formula & space group & functional & bulk modulus [GPa] \\
\hline
SnSeS & R3m & ML-DFT-r2SCAN & 27.7 \\
Ga5ZnY2 & I4mm, no. 107 & ML-DFT-r2SCAN & 75 \\
Sn2NiPr & Cmcm, no. 63 & ML-DFT-r2SCAN & 85 \\
SbPd8 & P-3m1, no. 164 & ML-DFT-r2SCAN & 173 \\
Y2CaO4 & Fd-3m, no. 227 & ML-r2SCAN+rVV10 & 125 \\
NiFe4Mn & P-3m1, no. 164 & ML-DFT-r2SCAN & 157 \\
BaFeCuB2 & I-4m2 & ML-DFT-r2SCAN & 72 \\
Rh2Pd2Sn3Fe4ZnSr3 & P4/nmm, no. 129 & ML-DFT-r2SCAN & 79 \\